Formula & Case & Functional & Defect formation energy [eV] \\
\hline
olivine-type lithium tetraiodozincate & neutral Li vacancy, under lithium-rich conditions & ML-r2SCAN & 3.42 \\